formula; symmetry; case; method; remark; result
SrPdSn; Pnma, No. 62; neutral strontium monovacancy, in the strontium-rich limit; ML-r2SCAN; -; formation energy 2.7 eV
PoTeSe; P-3m1, No. 164; -; ML-r2SCAN; -; mean lattice thermal conductivity with one isotope of each element at 300 K by the Boltzmann equation in r2SCAN 2.1 W/(m K)
MoRh3 on c-BN(110); -; -; ML-r2SCAN with HSE06 band edges; this method failed a lab check; electron barrier 3.1 eV
(110)-oriented Ba4Rh surface; Cmmm, No. 65; -; ML-r2SCAN+rVV10; -; surface energy 0.3 J/m2
La8Te4PoPd3; R-3m; -; ML-r2SCAN+rVV10; -; shear modulus 23 GPa
RbAl5CoHg2B6O20; P-1; -; ML-HSE06; -; estimated band gap 3.5 eV
amorphous Fe61Ir30Ga9; -; -; ML-r2SCAN; "a learned potential made the glass; the modulus is about 15% above a fully relaxed glass's"; Young's modulus 144 GPa
Cd4BeSe5; P42/mmc, No. 131; cadmium monovacancy, under the most favorable growth conditions for the defect; ML-r2SCAN+rVV10 with HSE06 band edges; further charges may be stable; formation energy with Fermi level in mid gap 1.3 eV
MoNi3/Ga2AsP(001) metal-semiconductor junction; -; -; ML-r2SCAN; -; interface energy 0.7 J/m²
Zn3Al13; Amm2, No. 38; -; ML-r2SCAN; -; bulk modulus 92 GPa
(102)-oriented Sr8Ca3ZrTi2O17 surface; Fmm2, No. 42; from the bulk band edges; ML-HSE06; -; ionization energy 5.1 eV
(101)-oriented Sm2Sn2O7 surface; P21/c, No. 14; -; ML-r2SCAN; 4f levels left out; ionization energy 6.1 eV
Sb16P18Se66 glass; -; -; ML-r2SCAN; a learned potential made the glass; static dielectric constant 17
In; I-43m, No. 217; isolated Ag solute atom; ML-r2SCAN; -; heat of solution from its element 0.3 eV
(10-12)-oriented SeZr5P6 surface; P-3m1, No. 164; -; ML-r2SCAN; -; work function 4.6 eV
CaCuNiTe3; P21/m, No. 11; neutral tellurium monovacancy, in the tellurium-rich limit; ML-r2SCAN+rVV10; -; formation energy 1.3 eV
Y4C3I4; P2/m, No. 10; -; ML-r2SCAN+D4; -; formation energy -1.1 eV/atom
cubic barium oxide (100)/cubic germanium(111) interface, coincidence cell 2; -; -; ML-r2SCAN+rVV10 with HSE06 band edges; -; valence offset (film less substrate) -2.2 eV
Mg2TeSe; Cm; I on Te's site, in the growth that favours it most; ML-r2SCAN+rVV10 with HSE06 band edges; further charges may be stable; formation energy with Fermi level in mid gap -0.1 eV
Se68N16B16 glass (ρ = 2.330 g/cm³); -; -; ML-r2SCAN; a learned potential made the glass; static dielectric constant 10
ScAl2SnAu2; I41/amd; -; ML-r2SCAN; -; plasma frequency 4.4 eV
Sc3Ru3Al2Si; P-62m; (10-10) surface; ML-r2SCAN; -; work function 3.7 eV
Sr2Ti4O9F2; C2/m, No. 12; -; ML-r2SCAN; -; hole mass 5 m_e
zinc-blende zinc telluride (110)/rhombohedral KLaO2(0001) interface; -; -; ML-r2SCAN+rVV10 with HSE06 band edges; -; valence offset (film less substrate) -1.3 eV